Learned estimates of DFT results for possibly hypothetical materials (not first-principles results)

ruthenium rhodium fluoride (RuRhF6) (P312) by ML-DFT-r2SCAN => electron effective mass m* 16.0 m_e
Sr2MnSi2O7 melilite by ML-r²SCAN+U => electron effective mass m* 0.48 m_e
lanthanum bismuth vanadium oxide (La2BiV3O12) (C2/c) by ML-DFT-r2SCAN => electron effective mass m* 4.6 m_e
CdH29C30N10 (P-42m) by ML-r²SCAN+rVV10 => electron effective mass m* 9.7 m_e
In2SrMnO6 (R3) by ML-r²SCAN+U, without spin-orbit coupling, over all directions => electron effective mass m* 2.41 m_e
strontium indium aluminum oxide (Sr2InAlO5) (Cc) by ML-DFT-r2SCAN => electron effective mass m* 0.41 m_e
CsSnIBr2 perovskite (P4/mmm) by ML-r²SCAN+rVV10 => electron effective mass m* 0.173 m_e
potassium calcium phosphide (K4CaP14) (P1) by ML-DFT-r2SCAN => electron effective mass m* 1.71 m_e
K4Rb8ScIr3F24 (R-3m) by ML-DFT-r2SCAN => electron effective mass m* 5.8 m_e
Y3MgTl2F13 (I4/mmm) by ML-DFT-r2SCAN => electron effective mass m* 1.01 m_e
sodium barium neptunium oxide (NaBa2NpO6) (C2) by ML-DFT-r2SCAN => electron effective mass m* 45 m_e
In8Tc(PF6)7F6 (P1) by ML-DFT-r2SCAN => electron effective mass m* 23.2 m_e